Surrogate-model predictions

Compound; Space group; System; Theory; Migration barrier [eV]
CSi; P63mc, no. 186; migration of the Cl_Si–V_Si pair, 4H, +1 charge state; ML-r²SCAN; 5.41